Y8N5 (R-3m) / ML-DFT (r2SCAN) / plasma frequency: 2.45 eV
GdBi2O4I (P4/mmm) / ML-DFT (r2SCAN) / optical dielectric constant calculated with r2SCAN: 6.07
CeUO4 (Fdd2), temperature: 300 / ML-DFT (r2SCAN) / isotope-pure κph at room temperature, averaged over directions (BTE, r2SCAN): 4.9 W m-1 K-1
SrSb2(SeO3)4 (P2/m) / ML-DFT (r2SCAN) / bulk elastic modulus: 33.1 GPa
interface between ScNi2Ga and Si (001), with Se segregated at the interface / ML-r2SCAN with HSE06 band edges (remark: this method failed a lab check) / Schottky barrier Φn: 0.21 eV
KBaNbMoO6 (I4_122) / ML-hybrid DFT (HSE06) / predicted E_gap: 0.60 eV
Ba6GeO8(100) surface (Fm-3m) / ML-DFT (r2SCAN) / specific surface energy: 0.35 J/m²
Sc3Ir5 (Cmmm), (221) surface / an ML model of the study of adsorption in HSE06 (starting from r2SCAN's structures) / adsorption energy E_ads of F at the HSE06 level: -1.75 eV
Zn8Se7S (F-43m), native selenium interstitial / ML-r2SCAN with HSE06 band edges (remark: further charges may be stable) / E(+/0) - E_VBM: 0.42 eV
amorphous Al65Ga23Mn12 oxide / ML-r2SCAN+rVV10 (remark: a learned potential made the glass) / density: 3.89 g/cm^3
YInO3/YLuO3 heterojunction, pseudomorphic on SrZrO3(001) / an ML model of a dielectric-dependent hybrid with spin–orbit coupling (remark: this method failed a lab check) / conduction-band edge of the second layer above that of the first layer: 1.93 eV
Cmce BaB2Se6(001) on Pm-3m BaSnO3(100) / ML-r2SCAN+rVV10 (remark: this method failed a lab check) / work of separation: 0.46 J/m²
Zn5Ag2 (Ibam) / ML-DFT (r2SCAN) / formation energy from the elements: 0.03 eV per atom
amorphous Ta33Si31Ge19Hf17 oxide / ML-r2SCAN+rVV10 (remark: a learned potential made the glass) / energy of formation: -2.86 eV per atom
Sc0.61Si0.39O1.7 glass / ML-DFT (r2SCAN) (remark: a learned potential made the glass) / ΔEf: -3.35 eV per atom
Ca2LaZn2Ge2 (R-3m) / ML-r2SCAN+rVV10 / bulk elastic modulus: 43.0 GPa